ML estimates for real and hypothetical materials

When amorphous SiO2/HfO2 with an oxide layer of 75% Pb and 25% La is calculated with ML-r²SCAN (remark: a learned potential made the glass; this method failed a lab check; the HfO2 is largely crystalline), the threshold shift is -0.849 V. When an amorphous SiO2/HfO2 gate stack with 75% Ge–25% Ti oxide dipole layer is calculated with ML-r²SCAN (remark: a learned potential made the glass; this method failed a lab check; the HfO2 is largely crystalline), the threshold shift is -0.070 V. We ran ML-r²SCAN on an amorphous SiO2/HfO2 gate stack with 75% W–25% Mg oxide dipole layer (remark: a learned potential made the glass; this method failed a lab check; the HfO2 is largely crystalline) and found that its threshold shift is -0.194 V. We ran ML-r²SCAN on a-SiO2/YO_x/a-HfO2 (3.6×10¹⁴ Y atoms/cm² in the interlayer) (remark: a learned potential made the glass; this method failed a lab check; the HfO2 is largely crystalline) and found that its threshold shift is -0.389 V. We ran ML-r²SCAN on an amorphous SiO2/HfO2 gate stack with 75% Pa–25% Ga oxide dipole layer (remark: a learned potential made the glass; this method failed a lab check; the HfO2 is largely crystalline) and found that its threshold shift is -0.133 V. We ran ML-r²SCAN on an amorphous SiO2/HfO2 gate stack with 75% Cs–25% Hg oxide dipole layer (remark: a learned potential made the glass; this method failed a lab check; the HfO2 is largely crystalline) and found that its threshold shift is -1.995 V. We ran ML-r²SCAN on an amorphous SiO2/HfO2 gate stack with 75% Nb–25% Bi oxide dipole layer (remark: a learned potential made the glass; this method failed a lab check; the HfO2 is largely crystalline) and found that its threshold shift is -0.341 V. When amorphous SiO2/HfO2 with an oxide layer of 50% Mo and 50% W is calculated with ML-r²SCAN (remark: a learned potential made the glass; this method failed a lab check; the HfO2 is largely crystalline), the threshold shift is -0.217 V. When an amorphous SiO2/HfO2 gate stack with 50% Ga–50% Pr oxide dipole layer is calculated with ML-r²SCAN (remark: a learned potential made the glass; this method failed a lab check; the HfO2 is largely crystalline), the threshold shift is -0.331 V. When RbO_x-inserted amorphous SiO2/HfO2 is calculated with ML-r²SCAN (remark: a learned potential made the glass; this method failed a lab check; the HfO2 is largely crystalline), the threshold shift is -2.192 V. When YO_x-inserted amorphous SiO2/HfO2 is calculated with ML-r²SCAN (remark: a learned potential made the glass; this method failed a lab check; the HfO2 is largely crystalline), the threshold shift is -0.389 V. We ran ML-r²SCAN on an amorphous SiO2/HfO2 gate stack with 75% Ca–25% Ti oxide dipole layer (remark: a learned potential made the glass; this method failed a lab check; the HfO2 is largely crystalline) and found that its threshold shift is -0.660 V. When an amorphous SiO2/HfO2 gate stack with 75% La–25% Sc oxide dipole layer is calculated with ML-r²SCAN (remark: a learned potential made the glass; this method failed a lab check; the HfO2 is largely crystalline), the threshold shift is -0.540 V. We ran ML-r²SCAN on an amorphous SiO2/HfO2 gate stack with 75% Ti–25% Sr oxide dipole layer (remark: a learned potential made the glass; this method failed a lab check; the HfO2 is largely crystalline) and found that its threshold shift is -0.395 V. We ran ML-r²SCAN on an amorphous SiO2/HfO2 gate stack with 75% Eu–25% Ac oxide dipole layer (remark: a learned potential made the glass; this method failed a lab check; the HfO2 is largely crystalline) and found that its threshold shift is -0.477 V. We ran ML-r²SCAN on an amorphous SiO2/HfO2 gate stack with 75% Pr–25% Ca oxide dipole layer (remark: a learned potential made the glass; this method failed a lab check; the HfO2 is largely crystalline) and found that its threshold shift is -0.716 V.